ML-r²SCAN, quasi-harmonic to first order predicts that AsCuSe$_3$Sn (space group P2$_1$/m) has a mean linear thermal expansion at 300 K by r2SCAN of 19.5 10⁻⁶/K.